Estimated by a model fitted to DFT

P-43m Cu3TaSe4(100) on F-43m ZnS(100) by ML-predicted r2SCAN+rVV10 → ideal work of separation (W_sep) 0.78 J/m2
Au(110) (Fm-3m) on a NbRu(110) (P4/mmm) substrate by ML-predicted r2SCAN+rVV10 → ideal work of separation (W_sep) 3.51 J/m2
AuSn(0001) (P6_3/mmc) on a HfW2(100) (Fd-3m) substrate by ML-predicted r2SCAN+rVV10 → ideal work of separation (W_sep) 3.96 J/m2
LaGaO3(120)/Pt3Sn(111) interface by ML-predicted r2SCAN+rVV10 (remark: this method failed a lab check: a work of adhesion's change between two substrates) → separation work 1.31 J/m2
Ge(111) (Fd-3m) on a CaMg2Bi2(0001) (P-3m1) substrate by ML-predicted r2SCAN+rVV10 → ideal work of separation (W_sep) 1.16 J/m2
CoSn(20-21) (P6/mmm) on a Pt3Si(110) (C2/m) substrate by ML-predicted r2SCAN+rVV10 → ideal work of separation (W_sep) 3.03 J/m2
Ta2Ni(110) (I4/mcm) on a ZnGa2O4(100) (Fd-3m) substrate by ML-predicted r2SCAN+rVV10 (remark: this method failed a lab check: work of separation) → ideal work of separation (W_sep) 4.1 J/m2
CeO2(110)/Al(001) interface by ML-predicted r2SCAN+rVV10 (remark: this method failed a lab check: a work of adhesion's change between two substrates) → separation work 1.69 J/m2
Al(111) (Fm-3m) on a Ta(111) (Im-3m) substrate by ML-predicted r2SCAN+rVV10 → ideal work of separation (W_sep) 4.32 J/m2
HoTl(111) (Pm-3m) on a Gd2BiO2(001) (I4/mmm) substrate by ML-predicted r2SCAN+rVV10 → ideal work of separation (W_sep) 2.29 J/m2
TaO2(100) (P4_2/mnm) on a Cu2HgGeS4(103) (I-42m) substrate by ML-predicted r2SCAN+rVV10 (remark: this method failed a lab check: work of separation) → ideal work of separation (W_sep) 0.92 J/m2
F-43m BN(110) on P3121 GeO2(10-11) by ML-predicted r2SCAN+rVV10 → ideal work of separation (W_sep) 1.58 J/m2
TaO2(100) (P4_2/mnm) on a CdAs2(110) (I4_122) substrate by ML-predicted r2SCAN+rVV10 (remark: this method failed a lab check: work of separation) → ideal work of separation (W_sep) 0.56 J/m2
Cmcm TiSi2(010) on C2/m Ni3Sn4(100) by ML-predicted r2SCAN+rVV10 → ideal work of separation (W_sep) 3.05 J/m2
AuI(001) (P4_2/ncm) on a PbSe(110) (Fm-3m) substrate by ML-predicted r2SCAN+rVV10 → ideal work of separation (W_sep) 0.32 J/m2
NiMnSb(110) (F-43m) on a Ba3Nb2O8(01-12) (R-3m) substrate by ML-predicted r2SCAN+rVV10 (remark: this method failed a lab check: work of separation) → ideal work of separation (W_sep) 1.19 J/m2